ML-r2SCAN meta-GGA predicts that Al₂ZrO₅ (P-1, no. 2) has a predicted band gap of 4.6 eV. ML-r2SCAN meta-GGA gives the interface between TiPt₃ and 6H-SiC (0001) an interfacial energy γ of 1.0 J m⁻². ML-r²SCAN+rVV10 gives Zr₂InH₁₀C₁₀Br₇Cl₂ (Imm2, no. 44) an electron band mass of 8 m_e. ML-r2SCAN meta-GGA predicts that a (0 0 1)-oriented NaLaSeO₄ surface (P4/nmm, no. 129) (from the bulk band edges) has an ionization energy of 5.1 eV. ML-r²SCAN+rVV10 predicts that RuO₂ (110)/1L PbI₂ has a work of separation without relaxation of 0.3 J m⁻². ML-r²SCAN+rVV10 gives glassy Hf₀.₅₂Zr₀.₃₁Si₀.₁K₀.₀₇Ox (remark: a learned potential made the glass) a formation energy per atom (E_form) of -3.6 eV/atom. ML-r²SCAN with hybrid band edges gives an a-P₀.₉Ta₀.₁O₂.₅ gate dielectric on GaN (remark: a learned potential made the glass; this method failed a lab check) a ΔEc (P₀.₉Ta₀.₁O₂.₅ relative to GaN) of 4.3 eV. ML-r²SCAN with HSE06 band edges gives a N(Se) center in RuMo₂Se₄ (P-1, no. 2) (remark: further charges may be stable) a (0/-) acceptor level above the valence band of 0.3 eV.